Surrogate-model predictions (not simulated directly):

With ML-r²SCAN, we obtain for HfPu₂VS₅ [Cmc2₁] an ω_p,min of 0.32 eV. With ML-r²SCAN+SOC, we obtain for TaCs₃Te₂Se₂ [Fmm2] a spin-splitting coefficient α for conduction electrons of 0.1426 eV Å. Calculations on C2H6P6O2 [Cc] with ML-r²SCAN+rVV10 yield a stiffness matrix element C66 of 11.1 GPa. With ML-r²SCAN+rVV10, we obtain for Hf₃Co₂Te₆PdPt₂₄ [P3m1] an imaginary part of the dielectric constant due to interband transitions at 0.75 eV of 49.7.